Estimates for ideal, clean interfaces

tetragonal Hf2Si(101)/hexagonal Ta2GaC(0001) by surrogate r2SCAN+rVV10 -> interfacial work of separation 4.14 J m-2
P6/mmm MgB2(0001) on P63/mmc MoTe2(0001) by surrogate r2SCAN+rVV10 (remark: this method failed a lab check: work of separation) -> interfacial work of separation 0.63 J m-2
trigonal Ti2O(0001)/B2 PrHg(110) by surrogate r2SCAN+rVV10 -> interfacial work of separation 2.69 J m-2
Fm-3m Ir(100) on P-6m2 WC(10-11) by surrogate r2SCAN+rVV10 -> interfacial work of separation 6.05 J m-2
orthorhombic KO(010)/cubic Mg2Si(110) by surrogate r2SCAN+rVV10 -> interfacial work of separation 0.36 J m-2
CaF2-type NiSi2(110)/tetragonal TiGa3(112) by surrogate r2SCAN+rVV10 -> interfacial work of separation 2.2 J m-2
cubic ZrRu(110)/hexagonal TaSi2(10-10) by surrogate r2SCAN+rVV10 -> interfacial work of separation 4.52 J m-2
cubic GaAs(100)/tetragonal PrOBr(001) by surrogate r2SCAN+rVV10 -> interfacial work of separation 0.44 J m-2
tetragonal NbAs(001)/trigonal Sc2C(01-11) by surrogate r2SCAN+rVV10 -> interfacial work of separation 3.04 J m-2
kesterite-type Cu2ZnSnS4(100)/cubic RbCl(100) by surrogate r2SCAN+rVV10 -> interfacial work of separation 0.14 J m-2
monoclinic TiS3(10-1)/tetragonal InGaAs2(100) [zincblende (110)] by surrogate r2SCAN+rVV10 -> interfacial work of separation 0.34 J m-2
cubic BaNbO3(111)/tetragonal HfH2(101) by surrogate r2SCAN+rVV10 -> interfacial work of separation 1.94 J m-2